Approximate values from a learned model for known or invented materials.

MgC2O4 (P21/c) | ML-DFT-HSE06 | electronic part of the relative permittivity (εel) 2.57
Zn2SrN2 (I4/mcm) | ML-DFT-r2SCAN | r2SCAN-calculated ε_inf 6.90
MnCd2S3 (Imm2) | ML-DFT-r2SCAN | electronic part of the relative permittivity (εel) 5.43
NiRb3O2 (P41212) | ML-DFT-r2SCAN | electronic part of the relative permittivity (εel) 3.61
Rb4I2O9 (Pmn21) | ML-DFT-HSE06 | electronic part of the relative permittivity (εel) 2.51
Cs2Ga2ZrMo6O24 (P-1) | ML-HSE06, on the structure from r2SCAN+U | electronic part of the relative permittivity (εel) 3.05
Ba4Ta2O9 (P63/m) | ML-DFT-HSE06 | electronic part of the relative permittivity (εel) 3.46
KClF4 (I4/m) | ML-DFT-HSE06 | electronic part of the relative permittivity (εel) 2.23
TiNi2O4 (Pnma) | ML-B3LYP | electronic part of the relative permittivity (εel) 4.49
Ta2SrNa2O7 (I4/mmm) | ML-DFT-HSE06 | electronic part of the relative permittivity (εel) 3.75
V2CrSbPbO10 (P-1) | ML-DFT-HSE06 | electronic part of the relative permittivity (εel) 4.38
RbSrCO3F (P-6m2) | ML-DFT-r2SCAN | electronic part of the relative permittivity (εel) 2.33
InGdRb2O4 (I-4) | ML-DFT-r2SCAN | r2SCAN-calculated ε_inf 3.26
ZrNCl (Pmmn) | ML-r2SCAN and r2SCAN+rVV10 | electronic part of the relative permittivity (εel) 5.05
LiAgAl2Se4 (I-4) | ML-DFT-HSE06 | electronic part of the relative permittivity (εel) 5.15
Y2BaO4 (P6322) | ML-PBE0 | electronic part of the relative permittivity (εel) 3.67
CrPTe2S2 (C2/m) | ML-DFT-HSE06 | electronic part of the relative permittivity (εel) 8.6
Al3K4Ge3O12Cl (P-43n) | ML-DFT-r2SCAN | electronic part of the relative permittivity (εel) 2.35
BaMgTe2O6 (R-3) | ML-DFT-HSE06 | electronic part of the relative permittivity (εel) 3.43
HgPb2O2Br2 (C2/m) | ML-DFT-r2SCAN | electronic part of the relative permittivity (εel) 5.35
NiCaO2 (P4/m) | ML-DFT-HSE06 | electronic part of the relative permittivity (εel) 4.27
CaSnWO6 (P312) | ML-DFT-HSE06 | electronic part of the relative permittivity (εel) 3.80
Sr3NiAgP15Au6 (R32) | ML-DFT-r2SCAN | electronic part of the relative permittivity (εel) 15.0
Sm2MnReO6 (P21/c) | ML-r2SCAN+U and HSE06 | electronic part of the relative permittivity (εel) 5.14
Zr7TiSb8O24N8 (P1) | ML-DFT-HSE06 | electronic part of the relative permittivity (εel) 5.09
Sn2GaNaN4 (I-42m) | ML-DFT-r2SCAN | r2SCAN-calculated ε_inf 6.53
BaMgSeS (R3m) | ML-DFT-r2SCAN | r2SCAN-calculated ε_inf 4.71
Er2RaSe4 (Pnma) | ML-DFT-r2SCAN | electronic part of the relative permittivity (εel) 6.13
Ba2LuBiO6 (R-3) | ML-DFT-r2SCAN | electronic part of the relative permittivity (εel) 4.53
VNb9O25 (I-4) | ML-DFT-HSE06 | electronic part of the relative permittivity (εel) 4.86
MnCa2O4 (R-3m) | ML-r2SCAN+rVV10 and HSE06 | electronic part of the relative permittivity (εel) 4.63
RbCsC2O2F6 (Pm-3m) | ML-DFT-r2SCAN | electronic part of the relative permittivity (εel) 1.90